Properties predicted by machine learning (not calculations).

Formula, Symmetry, Theory, Longitudinal d_max [pC/N]
triclinic AgSSeY, P1, ML-r²SCAN+rVV10 and r²SCAN, 3